Surrogate-model predictions

L12 VRh3(100)/FeSi-type PdGa(100) interface
functional: estimated r2SCAN+rVV10
ideal work of separation (W_sep): 3.54 J/m^2